Machine-learning estimates, not calculations

At the estimated HSE06 level, the As_Te-F_Te complex in ZnTe (space group F-43m) shows a pair binding energy for a Fermi level at the valence band's top of 0.36 eV.
According to ML-HSE06, the nearest-neighbour configuration of a single Na atom replacing B and substitutional Mo on the B site in hexagonal BN has a binding energy in the neutral charge state of 4.09 eV.
According to estimated HSE06, yttrium on the copper site beside bromine replacing an oxygen atom in cuprite Cu2O has a binding energy in the neutral charge state of 1.28 eV.
According to estimated HSE06, Mn at a site normally held by Mo adjacent to Mg substituting for Mo in bulk 2H-MoS2 has a binding energy of the -2 complex of 0.75 eV.
At the estimated HSE06 level, the Ag_Si-Si_i pair in SiGe, ordered as zinc blende (the real alloy is random) shows a neutral complex dissociation energy of 1.76 eV.
At the estimated HSE06 level, a complex of a W atom occupying a Hf site and an extra, interstitial C atom in monoclinic HfO2 (space group P21/c) shows a binding energy associated with W_Hf(+1) + C_i(+4) → W_Hf–C_i(+5) of -0.69 eV.
According to estimated HSE06, a phosphorus atom occupying a silicon site beside an indium atom occupying a silicon site in hafnon, HfSiO4 has a binding energy of the pair in charge state +1 of 0.14 eV.
According to ML-HSE06, one Li atom in place of a host Al atom and a vacancy left by a missing Al atom on neighbouring sites in wurtzite AlN (space group P63mc) has an energy released by the reaction Li_Al(-1) + v_Al(0) → Li_Al–v_Al(-1) of 0.69 eV.